Machine-learning estimates, not calculations

We ran ML-predicted r2SCAN on substitutional N on the P sublattice diffusing with a P vacancy carrying total charge -1 in GaP (zinc-blende) and found that its kinetic barrier to long-range diffusion is 2.53 eV.

When the Hf_C–V_C complex in charge state -2 in SiC (4H) is calculated with surrogate HSE06, the long-range migration barrier is 4.45 eV.